Values estimated by a neural network for possibly hypothetical materials (not simulated directly)

With ML-r2SCAN+rVV10, averaged at 300 K, we obtain for gallium antimonate (space group P-1) an avg. mh* of 4.6 m₀. With ML-r2SCAN, we obtain for the interface between Bi3Hf and amorphous Al2O3 (remark: a learned potential made the glass; this method failed a lab check) a metal gate effective work function of 4.15 eV. With ML-r2SCAN+rVV10, quasi-harmonic to first order, we obtain for Cs2ZnTe2 (space group P42/mcm) a r2SCAN-calculated average linear thermal expansivity at T = 300 K of 24.8 ppm/°C. With ML-r2SCAN+D3, we obtain for a-As8Ga14Ge25Se45Te8 (remark: a learned potential made the glass) an energy of formation of -0.24 eV/atom. Calculations on NdBiHf2O7 (space group Cc) (temperature: 300) with ML-r2SCAN yield a Tr(κL)/3 of the isotopically pure material at 300 K (BTE, r2SCAN functional) of 1.15 W/(m K). Calculations on Sr3Bi2Se2S4 (space group R-3m) with ML-r2SCAN and r2SCAN+rVV10 yield a high-frequency dielectric constant ε∞ of 7.48. With ML-r2SCAN with HSE06 band edges, we obtain for a Li_i center in Sc4C3 (space group I-43d) (in the growth regime where the defect forms most readily) (remark: further charges may be stable) a ΔHf (EF = E_VBM + Eg/2) of 3.23 eV. Calculations on a Pt(111)/OsSb2(010) stack with ML-r2SCAN+rVV10 (remark: this method failed a lab check) yield a work of separation (WoS) of 2.70 J m-2. Calculations on an amorphous La0.7Ba0.3O1.35/GaN gate stack with ML-r2SCAN with hybrid band edges (remark: a learned potential made the glass; this method failed a lab check) yield a conduction-band offset ΔEc (La0.7Ba0.3O1.35 minus GaN) of 1.42 eV. Calculations on CuZn on Si(110) with ML-r2SCAN with HSE06 band edges (remark: this method failed a lab check) yield a Schottky barrier height for electrons of 0.60 eV. Calculations on the Ti2C(100)/Bi2Se3O10(110) interface with ML-r2SCAN+rVV10 with HSE06 band edges (remark: this method failed a lab check) yield a Schottky barrier height for electrons of 1.48 eV. Calculations on CsCuF3 (space group P4/mbm) (temp. 300 K) with ML-r2SCAN yield an isotope-pure lattice thermal conductivity (LTC) of 1.98 W/(m K).